# Properties predicted by machine learning

crystal, space group, method, hole effective mass [m₀]
Li2HfF6, P-31m, ML-r²SCAN, 6.2